Estimates, from a fitted model

ML-estimated band-gap energy [electronvolts]:
Rb<sub>4</sub>TlAs<sub>3</sub>Se<sub>7</sub>: 1.6
Cu<sub>1.548</sub>Ag<sub>0.172</sub>Zn<sub>1.16</sub>Sn<sub>0.99</sub>Se<sub>4</sub>: 1.0
BrO<sub>7</sub>Sb<sub>5</sub>: 2.9
HfTaN<sub>3</sub>: 1.7
SnSb<sub>0.87</sub>Bi<sub>1.13</sub>Te<sub>4</sub>: 0.22
NdHO<sub>2</sub>: 5.1
ScSiAgTe<sub>4</sub>: 0.76
KNa<sub>2</sub>VO<sub>4</sub>: 3.8
FNaSSr: 4.7
Cs<sub>0.03</sub>Rb<sub>0.97</sub>GeB<sub>3</sub>O<sub>7</sub> (space group Pna2<sub>1</sub>): 5.6
SrGa<sub>2</sub>SiS<sub>6</sub>: 3.6
NdHO<sub>0.8</sub>N<sub>0.2</sub>: 2.7
KInMo<sub>2</sub>Se<sub>8</sub>: 1.5
Ba<sub>3</sub>Sb<sub>2</sub>O<sub>8</sub>: 4.0
RuAs<sub>0.75</sub>P<sub>3.25</sub>: 0.43
NdCl0.7H0.3O: 4.4
Mg<sub>0.21</sub>Ga<sub>1.79</sub>O<sub>3</sub> (space group C2/m): 5.1
CeKSn<sub>2</sub>Tl<sub>2</sub>Se<sub>7</sub>: 1.4
BeP<sub>0.4</sub>As<sub>1.6</sub>: 1.2
La<sub>0.1</sub>Pr<sub>0.9</sub>InFe<sub>2</sub>O<sub>6</sub>: 1.9
Sr2MgSb2: 1.2
CsLaSnS<sub>4</sub>: 3.0
Zn2P3I: 1.8
HY(VO<sub>3</sub>)<sub>2</sub>: 1.5